Rough figures, taken from calculations and perturbed at random

compound  space group  system  method  remark  result
corundum (Al2O3)  -  nitrogen at the oxygen position next to nitrogen at the oxygen position  approximate HSE06  N_O–N_O(+4) may not be converged; the host may rearrange around N_O–N_O(+3); the host may rearrange around N_O–N_O(+4)  (3+/4+) thermodynamic transition level above the valence band edge 0.57 eV
monoclinic ZrO2  -  tantalum at the zirconium position next to chlorine at the oxygen position  approximate HSE06  -  (2−/0) thermodynamic transition level above the valence band edge 5.11 eV
polar orthorhombic HfO2  Pca21  tantalum at the hafnium position next to lanthanum at the hafnium position  approximate HSE06  some electrons of La_Hf–Ta_Hf(-4) may be the host's own; La_Hf–Ta_Hf(-4) may not be converged  (4−/3−) thermodynamic transition level above the valence band edge 5.93 eV
α-quartz SiO2  P3221  tin at the silicon position next to aluminum at the silicon position  approximate HSE06  -  (1−/0) thermodynamic transition level above the valence band edge 1.8 eV
w-AlN  -  nitrogen vacancy next to oxygen at the nitrogen position  approximate HSE06  O_N–v_N(+4) may not be converged  (2+/4+) thermodynamic transition level above the valence band edge 0.35 eV
wurtzite GaN  P63mc  Ca on Ga's site next to Li on Ga's site  approximate HSE06  the host may rearrange around Ca_Ga–Li_Ga(+1); the host may rearrange around Ca_Ga–Li_Ga(0)  (0/1+) thermodynamic transition level above the valence band edge -0.13 eV
hexagonal La2O3  -  oxygen divacancy  approximate HSE06  -  (2+/3+) thermodynamic transition level above the valence band edge 3.88 eV